| Compound | Functional | Remark | Formation energy [eV/atom] |
|---|---|---|---|
| amorphous As30Ga7Te63 | ML-r²SCAN+rVV10 | a learned potential made the glass | 0.05 |